Properties predicted by machine learning (not first-principles results).

YRh₅ on top of ZnSe(001) / ML-r2SCAN with HSE06 band edges (remark: this method failed a lab check) / n-type SBH: 0.93 eV